an ML model of the study of adsorption in HSE06+D4 (starting from r2SCAN+rVV10's structures) gives a (100)-oriented surface of Rh$_{3}$Te$_{4}$ (I$\bar{4}$3m) an E$_{ads}$ of CO (HSE06+D4) of -1.42 eV.